Estimates, from a fitted model

Lu6SnS11; ML-estimated thermal conductivity; 0.0127 W/(cm K)
Sr(HS)2; ML-estimated thermal conductivity; 0.0428 W/(cm K)